Predictions of a model fitted to DFT for real and hypothetical materials (not first-principles results).

compound; space group; system; theory; result
InVSbO₆; #15; for T = 300 K; ML-r2SCAN+U; isotopically pure lattice thermal conductivity 8 W/(m K)
SnGe₂N₄; #12; -; ML-DFT (r2SCAN); estimated band gap 1.8 eV